Values estimated by a neural network for known or invented materials (not simulated directly).

Crystal  Space group  Case  Functional  Remark  Ionization energy [eV]
MgAg₂GeTe₄(001) surface  I4̄2m, No. 121  -  ML-r2SCAN+rVV10  -  5.11
potassium perchlorate(210) surface  Pnma, No. 62  -  ML-r2SCAN+rVV10  -  7.97
ZrOSe(001) surface  P4/nmm, No. 129  -  ML-r2SCAN+D4  -  6.46
BiSrNaO₄(112) surface  Pnma, No. 62  -  ML-DFT (r2SCAN)  -  5.69
InCl3  Im-3  (211) surface  ML-r2SCAN+rVV10  -  8.12
Y4Hf3Sc3MnAs3S13  P-1  (-111) surface  ML-DFT (r2SCAN)  -  4.94
holmium aluminate(121) surface  Pnma, No. 62  -  ML-DFT (r2SCAN)  4f levels left out  6.71
Ti₂ZnCaO₆(110) surface  C2/c, No. 15  -  ML-DFT (r2SCAN)  -  7.07
BiSbTe₃(101̄) surface  P2/m, No. 10  -  ML-r2SCAN+rVV10  -  5.00
ZnSe  P42/mnm  (100) surface  ML-DFT (r2SCAN)  -  6.10
Ba₅Na₂F₁₂(0001) surface  R3̄m, No. 166  -  ML-r2SCAN+rVV10  -  6.53
HfSnO₄(010) surface  Cmmm, No. 65  -  ML-DFT (r2SCAN)  -  7.60